Machine-learning estimates, not calculations

According to estimated r²SCAN+rVV10, the KPrTe2(0001)/Ge(111) interface has an interfacial work of separation of 0.32 J/m^2.
According to estimated r²SCAN+rVV10, Pm-3m CoAl(110) on Fm-3m AgBr(100) (remark: this method failed a lab check: work of separation) has an interfacial work of separation of 1.11 J/m^2.
At the estimated r²SCAN+rVV10 level, Pt3Sn(111) on C-ended Ti3AlC(001) (antiperovskite structure) (remark: this method has passed no lab check, and failed one on pairs that react) shows an interfacial work of separation of 3.52 J/m^2.
At the estimated r²SCAN+rVV10 level, the CaTi2O4(001)/SiO2(001) [I-42d] interface (remark: this method failed a lab check: work of separation) shows an interfacial work of separation of 2.27 J/m^2.
According to estimated r²SCAN+rVV10, the SrNbO3(010)/SrBi2Ta2O9(100) interface (remark: this method failed a lab check: work of separation) has an interfacial work of separation of 3.21 J/m^2.
At the estimated r²SCAN+rVV10 level, the Au(100)/PdSe(001) interface (remark: this method failed a lab check: work of separation) shows an interfacial work of separation of 1.72 J/m^2.
At the estimated r²SCAN+rVV10 level, the Ag(110)/SrZn2P2(10-11) interface (remark: this method failed a lab check: work of separation) shows an interfacial work of separation of 1.02 J/m^2.
According to estimated r²SCAN+rVV10, the Cr3C(001)/Co2B(101) interface has an interfacial work of separation of 5.8 J/m^2.
According to estimated r²SCAN+rVV10, the fcc Co(100)/Fe3Si(100) interface has an interfacial work of separation of 5.02 J/m^2.
At the estimated r²SCAN+rVV10 level, P-421m AgYTe2(100) on Fm-3m NaH(100) shows an interfacial work of separation of 0.2 J/m^2.
According to estimated r²SCAN+rVV10, Pm-3m BaNbO3(100) on C2/m Hf2Te(100) has an interfacial work of separation of 1.54 J/m^2.
At the estimated r²SCAN+rVV10 level, the MgCl2(0001)/MgF2(101) interface shows an interfacial work of separation of 0.18 J/m^2.